{"compound": "Sc3Ag2Zn2", "space_group": "I4mm", "method": "ML-r2SCAN meta-GGA", "N(EF) with SOC [per eV per atom]": 0.525}